Rough figures, taken from calculations and perturbed at random.

Evaluating the solute segregation energy at the strongest trapping site for Co alloyed with Cd (T = 700 K) with approximate r2SCAN meta-GGA gives about -1.18 eV.
This section concerns Pd migration by the interstitial mechanism in ZrO2 (P21/c, monoclinic, charge 0), whose migration energy in the (1 0 0) plane in approximate r2SCAN meta-GGA is 3.02 eV.
The conduction band discontinuity ΔEc (positive if higher in Mo0.25W0.75Te2) that approximate r2SCAN+rVV10 with HSE06 band edges assigns to a bilayer with MoxW1−xTe2 (x = 0.25) on top of ZrS2 (remark: unreliable, as it has next to no gap) is 0.6 eV.
As for Y on Hf's site next to interstitial F in monoclinic HfO2 (P21/c) (remark: the host may rearrange around Y_Hf–F_i(-1); Y_Hf–F_i can rearrange into a lower defect; the host may rearrange around F_i(0); F_i can rearrange into a lower defect), the pairing energy (energy cost of separating the pair) for Y_Hf′ + F_i^{×} -> (Y_Hf-F_i)′ with approximate HSE06 hybrid DFT comes out at 0.56 eV.
The approximate r2SCAN meta-GGA functional places the 3D migration barrier for N_i migration in fcc Pt at about 1.36 eV.
For a system consisting of Mg_i migration in wurtzite GaN (doubly positive), the approximate r2SCAN meta-GGA 3D migration barrier is about 1.9 eV.
Estimated max. ETS over solute jumps for Fe migration by the vacancy mechanism in BAs (F-43m, zinc-blende, on B's site, paired with a vacancy of B, charge -3, unpaired electrons: 1) (remark: If the spin changes on the way, to 3 unpaired electrons, the barrier in r2SCAN could be as low as 2.51 eV; In HSE06 the form with 3 unpaired electrons is 0.38 eV lower, and its own barrier is 2.86 eV; In r2SCAN, in the smaller cell, this record's own spin lies at only 2.30 eV at the highest saddle of the path with 3 unpaired electrons) (approximate HSE06 hybrid DFT): about 1.03 eV.
We consider C on Al's site next to La on Al's site in α-Al2O3 (R-3c), for which the approximate HSE06 hybrid DFT pairing energy (energy cost of separating the pair) for neutral defects is about 1.52 eV.
Within the approximate HSE06 hybrid DFT approximation, the pairing energy (energy cost of separating the pair) for neutral defects for the Al–Al complex (Al_Si–Al_Si) in 3C-SiC (F-43m) (remark: Al_Si(0) may not be converged) takes the value 0.23 eV.
